Estimates for ideal, clean interfaces

compound  method  remark  W_sep [J/m^2]
Fm-3m Pt(111) on I4/mmm Ba2PbO4(112)  ML-predicted r2SCAN+rVV10  this method failed a lab check: work of separation  1.48
Cmcm TaB (001) grown on P-6m2 LiPd (10-10)  ML-predicted r2SCAN+rVV10  -  3.82
CuPd (110)/BaSO4 (100)  ML-predicted r2SCAN+rVV10  this method failed a lab check: a work of adhesion's change between two substrates  0.64
I4/mcm W5Si3 (110) grown on Pm-3m CoAl (110)  ML-predicted r2SCAN+rVV10  -  4.15